Machine-learning estimates, not calculations

At the ML-r2SCAN+rVV10 level, OsSi(100) (P2₁3) on K₂PtCl₄(001) (P4/mmm) shows a work of interfacial separation of 0.42 J/m2. According to ML-r2SCAN+rVV10, Nb₃Pt(111) (Pm-3n) on FeRh(100) (Pm-3m) has a work of interfacial separation of 4.33 J/m2. At the ML-r2SCAN+rVV10 level, HfH₂(101) (I4/mmm) on RbLuS₂(0001) (R-3m) (remark: this method failed a lab check: work of separation) shows a work of interfacial separation of 0.19 J/m2. According to ML-r2SCAN+rVV10, P6/mmm LaGa2(10-12) on Pm-3m ZrRu(100) has a work of interfacial separation of 3.57 J/m2. According to ML-r2SCAN+rVV10, Ba₃P₄(110) (Fdd2) on ZnCl₂(010) (Pna2₁) has a work of interfacial separation of 1.08 J/m2. At the ML-r2SCAN+rVV10 level, the Zn(0001)–MgWO₄(−111) (wolframite type) interface (remark: this method failed a lab check: a work of adhesion's change between two substrates) shows a work of separation (WoS) of 0.38 J/m2. According to ML-r2SCAN+rVV10, the Pb(001)–Ta₂C(01−12) (anti-CdI2 type) interface (remark: this method has passed no lab check, and failed one on pairs that react) has a work of separation (WoS) of 2.2 J/m2. According to ML-r2SCAN+rVV10, Co(111) (Fm-3m) on SrSn₂As₂(0001) (R-3m) has a work of interfacial separation of 1.49 J/m2. According to ML-r2SCAN+rVV10, P4/mbm V3B2(201) on Pm-3m BaZrO3(110) (remark: this method failed a lab check: work of separation) has a work of interfacial separation of 2.57 J/m2. According to ML-r2SCAN+rVV10, Co(10-11) (P6₃/mmc) on Ge₂ON₂(010) (Cmc2₁) (remark: this method failed a lab check: work of separation) has a work of interfacial separation of 2.62 J/m2. According to ML-r2SCAN+rVV10, Pd₇Se₂(001) (P2₁/c) on CoPt(100) (P4/mmm) has a work of interfacial separation of 3.34 J/m2. According to ML-r2SCAN+rVV10, FeNi(100) (P4/mmm) on SnO(001) (P4/nmm) (remark: this method failed a lab check: work of separation) has a work of interfacial separation of 1.52 J/m2. According to ML-r2SCAN+rVV10, Ta(110) (Im-3m) on KTbS₂(0001) (R-3m) (remark: this method failed a lab check: work of separation) has a work of interfacial separation of 0.33 J/m2. At the ML-r2SCAN+rVV10 level, NdGa₂(0001) (P6/mmm) on HfO₂(001) (P4₂/nmc) (remark: this method failed a lab check: work of separation) shows a work of interfacial separation of 1.81 J/m2. According to ML-r2SCAN+rVV10, Pnma Ca2Ge(011) on I-42d CuAlTe2(110) has a work of interfacial separation of 1.16 J/m2. According to ML-r2SCAN+rVV10, Ru(10-11) (P6₃/mmc) on CoF₂(101) (P4₂/mnm) (remark: this method failed a lab check: work of separation) has a work of interfacial separation of 1.29 J/m2. At the ML-r2SCAN+rVV10 level, NiAl(110) (Pm-3m) on Sr₂Nb₅O₉(001) (P4/mmm) shows a work of interfacial separation of 1.55 J/m2. At the ML-r2SCAN+rVV10 level, KNdS₂(10-14) (R-3m) on CdZnTe₂(112) (P-4m2) [zincblende (110)] shows a work of interfacial separation of 0.41 J/m2. At the ML-r2SCAN+rVV10 level, Pt₂Si(101) (I4/mmm) on Ho₂O₂Se(01-11) (P-3m1) (remark: this method failed a lab check: work of separation) shows a work of interfacial separation of 1.09 J/m2. At the ML-r2SCAN+rVV10 level, V₃Si(111) (Pm-3n) on ZnWO₄(110) (P2/c) (remark: this method failed a lab check: work of separation) shows a work of interfacial separation of 3.36 J/m2. At the ML-r2SCAN+rVV10 level, ZrRh₃(111) (Pm-3m) on BiTaO₄(010) (Pnna) (remark: this method failed a lab check: work of separation) shows a work of interfacial separation of 1.67 J/m2. At the ML-r2SCAN+rVV10 level, Pm-3m ScPt3(110) on Fm-3m Ni(100) shows a work of interfacial separation of 3.96 J/m2. According to ML-r2SCAN+rVV10, Fm-3m ScAs(100) on I-42d CuAlTe2(103) (remark: this method failed a lab check: work of separation) has a work of interfacial separation of 0.43 J/m2. According to ML-r2SCAN+rVV10, Pt₅Se₄(001) (P2₁/c) on NiAl(110) (Pm-3m) has a work of interfacial separation of 1.82 J/m2.